Values estimated by a neural network for real and hypothetical materials (not first-principles results).

Q: What does ML-hybrid DFT (HSE06) give for Bi substituting for Se (BiSe) in tetragonal ordered CuGa0.5Al0.5Se2 [I-42m] (remark: further charges may be stable)?
A: The E(1-/0) - E_VBM is 0.9 eV.

Q: What does ML-DD-RSH-CAM give for an O vacancy defect (VO) in monoclinic Ba2CdSi2O7 [C2/c] (remark: further charges may be stable)?
A: The E(1-/0) - E_VBM is 6.7 eV.

Q: What does ML-hybrid DFT (HSE06) give for Sm on Zr's site in NaCuZrS3 [Cmcm] (remark: further charges may be stable; 4f levels left out)?
A: The E(1-/0) - E_VBM is 0.0 eV.

Q: What does ML-r²SCAN with HSE06 band edges give for N substituting for O (NO) in triclinic SrY2Si3O10 [P-1] (remark: further charges may be stable)?
A: The E(1-/0) - E_VBM is 2.6 eV.

Task: estimate the ML-DD-RSH-CAM result for a Bi vacancy defect (VBi) in trigonal BiB2O4Br [P3_2] (remark: further charges may be stable).
Answer: E(1-/0) - E_VBM 2.1 eV

Task: estimate the ML-hybrid DFT (HSE06) result for N substituting for S (NS) in monoclinic MnS2 [C2/m] (remark: further charges may be stable).
Answer: E(1-/0) - E_VBM 0.3 eV

Task: estimate the ML-r²SCAN with HSE06 band edges result for N substituting for Se (NSe) in rhombohedral ordered Mg0.5Zn0.5Se0.5S0.5 [R3m] (remark: further charges may be stable).
Answer: E(1-/0) - E_VBM 0.4 eV

Task: estimate the ML-r²SCAN with HSE06 band edges result for a F vacancy defect (VF) in rhombohedral IrF3 [R-3c] (remark: further charges may be stable).
Answer: E(1-/0) - E_VBM 1.8 eV

Q: What does ML-hybrid DFT (HSE06) give for interstitial P in Al3In2P5 [P1] (remark: further charges may be stable)?
A: The E(1-/0) - E_VBM is 1.3 eV.

Task: estimate the ML-r²SCAN with HSE06 band edges result for Sc substituting for Mg (ScMg) in cubic Mg2Si [Fm-3m] (remark: further charges may be stable).
Answer: E(1-/0) - E_VBM 0.8 eV

Q: What does ML-hybrid DFT (HSE06) give for Mo substituting for Al (MoAl) in monoclinic Sr3Al2P4 [C2/c] (remark: further charges may be stable)?
A: The E(1-/0) - E_VBM is 1.6 eV.

Task: estimate the ML-r²SCAN with HSE06 band edges result for Co on Sc's site in Lu3ScO6 [R-3] (remark: further charges may be stable).
Answer: E(1-/0) - E_VBM 2.9 eV

Task: estimate the ML-hybrid DFT (HSE06) result for the N self-interstitial (N_i) in orthorhombic Al2W3N6 [Cmcm] (remark: further charges may be stable).
Answer: E(1-/0) - E_VBM 0.4 eV

Q: What does ML-hybrid DFT (HSE06) give for Zn substituting for Ga (ZnGa) in tetragonal CuMg2GaS4 [I-42m] (remark: further charges may be stable)?
A: The E(1-/0) - E_VBM is 0.5 eV.

Task: estimate the ML-r²SCAN with HSE06 band edges result for the O self-interstitial (O_i) in orthorhombic Dy3B5O12 [Pmna] (remark: further charges may be stable; 4f levels left out).
Answer: E(1-/0) - E_VBM 3.4 eV

Task: estimate the ML-r²SCAN with HSE06 band edges result for C substituting for As (CAs) in orthorhombic ZnSiAsP [I2_12_12_1] (remark: further charges may be stable).
Answer: E(1-/0) - E_VBM 0.0 eV

Task: estimate the ML-r²SCAN with HSE06 band edges result for B substituting for O (BO) in tetragonal BaMoO4 [I4_1/a] (remark: further charges may be stable).
Answer: E(1-/0) - E_VBM 4.1 eV

Q: What does ML-hybrid DFT (HSE06) give for N substituting for Se (NSe) in orthorhombic BaCuScTe2Se [Cmcm] (remark: further charges may be stable)?
A: The E(1-/0) - E_VBM is 0.0 eV.

Q: What does ML-hybrid DFT (HSE06) give for Te substituting for Cl (TeCl) in monoclinic Ba3PCl3 [P2_1/m] (remark: further charges may be stable)?
A: The E(1-/0) - E_VBM is 0.6 eV.

Q: What does ML-hybrid DFT (HSE06) give for P substituting for S (PS) in tetragonal AgMg2InS4 [I-42m] (remark: further charges may be stable)?
A: The E(1-/0) - E_VBM is 1.4 eV.

Task: estimate the ML-r²SCAN with HSE06 band edges result for Ti substituting for W (TiW) in orthorhombic Y2WO6 [Pca2_1] (remark: further charges may be stable).
Answer: E(1-/0) - E_VBM 1.3 eV

Task: estimate the ML-r²SCAN with HSE06 band edges result for Al on Si's site in La2SiO5 [C2/c] (remark: further charges may be stable).
Answer: E(1-/0) - E_VBM 1.2 eV

Task: estimate the ML-r²SCAN with HSE06 band edges result for Mg on Al's site in AgAlO2 [R-3m] (remark: further charges may be stable).
Answer: E(1-/0) - E_VBM 0.2 eV

Q: What does ML-r²SCAN with HSE06 band edges give for F on O's site in Ge(SeO3)2 [Pa-3] (remark: further charges may be stable)?
A: The E(1-/0) - E_VBM is 4.2 eV.